At the ML-r2SCAN+rVV10 with HSE06 band edges level, a FePt(001) [P4/mmm]/RbN₃(100) [I4/mcm] Schottky contact (remark: this method failed a lab check) shows a Schottky barrier Φ_n of 2.33 eV. According to ML-r2SCAN+rVV10 with HSE06 band edges, Pnma Nb2C(100) on Fm-3m CaO(100) (remark: this method failed a lab check) has a Schottky barrier Φ_n of 1.13 eV. According to ML-r2SCAN+rVV10 with HSE06 band edges, a NbN(100) [Fm-3m]/Ba₂PdF₆(111) [Cmce] Schottky contact, lattice match 2 (remark: this method failed a lab check) has a Schottky barrier Φ_n of 1.14 eV. At the ML-r2SCAN+rVV10 with HSE06 band edges level, a Cu(100) [Fm-3m]/CaIn₂P₂(10-10) [P6₃/mmc] Schottky contact (remark: this method failed a lab check) shows a Schottky barrier Φ_n of 1.40 eV. According to ML-r2SCAN+rVV10 with HSE06 band edges, a Cr₂AlC(0001) [P6₃/mmc]/MgO₂H₂(0001) [P-3m1] Schottky contact (remark: this method failed a lab check) has a Schottky barrier Φ_n of 3.54 eV. According to ML-r2SCAN+rVV10 with HSE06 band edges, a NbP(001) [I4₁md]/SrTiO₃(100) [Pm-3m] Schottky contact (remark: this method failed a lab check) has a Schottky barrier Φ_n of 0.27 eV. According to ML-r2SCAN+rVV10 with HSE06 band edges, a FeAl₆(001) [Cmcm]/Cu₂ZnSiS₄(010) [Pmn2₁] Schottky contact (remark: this method failed a lab check) has a Schottky barrier Φ_n of 1.31 eV. At the ML-r2SCAN+rVV10 with HSE06 band edges level, a W(110) [Im-3m]/KO(111) [Cmce] Schottky contact, lattice match 3 (remark: this method failed a lab check) shows a Schottky barrier Φ_n of 3.32 eV. At the ML-r2SCAN+rVV10 with HSE06 band edges level, a Sm(0001) [P6₃/mmc]/NaF(100) [Fm-3m] Schottky contact (remark: this method failed a lab check; 4f levels left out) shows a Schottky barrier Φ_n of 1.44 eV. At the ML-r2SCAN+rVV10 with HSE06 band edges level, Cmcm CrB(010) on C2/m AlWO4(20-1) (remark: this method failed a lab check) shows a Schottky barrier Φ_n of 0.40 eV. At the ML-r2SCAN+rVV10 with HSE06 band edges level, an YGe₃(021) [Cmcm]/AlP(100) [F-43m] Schottky contact (remark: this method failed a lab check) shows a Schottky barrier Φ_n of 0.87 eV. According to ML-r2SCAN+rVV10 with HSE06 band edges, a V₂GaC(0001) [P6₃/mmc]/PbSe(100) [Fm-3m] Schottky contact (remark: this method failed a lab check) has a Schottky barrier Φ_n of -0.02 eV. According to ML-r2SCAN+rVV10 with HSE06 band edges, a Bi(0001) [R-3m]/ZnSe(110) [F-43m] Schottky contact (remark: this method failed a lab check) has a Schottky barrier Φ_n of 0.76 eV. At the ML-r2SCAN+rVV10 with HSE06 band edges level, a Ti₂AlC(0001) [P6₃/mmc]/AlAs(100) [F-43m] Schottky contact (remark: this method failed a lab check) shows a Schottky barrier Φ_n of 0.94 eV. According to ML-r2SCAN+rVV10 with HSE06 band edges, P6/mmm VB2(10-11) on I4/mcm KInTe2(100) (remark: this method failed a lab check) has a Schottky barrier Φ_n of 0.07 eV. According to ML-r2SCAN+rVV10 with HSE06 band edges, a TiN(100) [Fm-3m]/Ca₂Ta₂O₇(100) [Fd-3m] Schottky contact (remark: this method failed a lab check) has a Schottky barrier Φ_n of 1.00 eV. According to ML-r2SCAN+rVV10 with HSE06 band edges, an Ag₂F(10-10) [P-3m1]/YF₃(010) [Pnma] Schottky contact (remark: this method failed a lab check) has a Schottky barrier Φ_n of 4.69 eV. At the ML-r2SCAN+rVV10 with HSE06 band edges level, P42/mnm RuO2(100) on Ama2 Sr2GeSe4(100) (remark: this method failed a lab check) shows a Schottky barrier Φ_n of 1.68 eV. At the ML-r2SCAN+rVV10 with HSE06 band edges level, a ScRh₃(100) [Pm-3m]/Cu₂WS₄(001) [I-42m] Schottky contact (remark: this method failed a lab check) shows a Schottky barrier Φ_n of 0.75 eV. At the ML-r2SCAN+rVV10 with HSE06 band edges level, a ScSi(111) [Cmcm]/InSb(110) [F-43m] Schottky contact (remark: this method failed a lab check) shows a Schottky barrier Φ_n of -0.26 eV. According to ML-r2SCAN+rVV10 with HSE06 band edges, a VRh₃(100) [Pm-3m]/Cu₂O(110) [Pn-3m] Schottky contact (remark: this method failed a lab check) has a Schottky barrier Φ_n of 0.77 eV. At the ML-r2SCAN+rVV10 with HSE06 band edges level, a Pt₂Si(101) [I4/mmm]/MgO(100) [Fm-3m] Schottky contact (remark: this method failed a lab check) shows a Schottky barrier Φ_n of 4.01 eV. According to ML-r2SCAN+rVV10 with HSE06 band edges, a Nb₂B₃(010) [Cmcm]/MoSe₂(0001) [P6₃/mmc] Schottky contact (remark: this method failed a lab check) has a Schottky barrier Φ_n of 0.51 eV. According to ML-r2SCAN+rVV10 with HSE06 band edges, a NiGe(001) [Pnma]/Rb₂PbCl₆(100) [Fm-3m] Schottky contact (remark: this method failed a lab check) has a Schottky barrier Φ_n of 0.24 eV.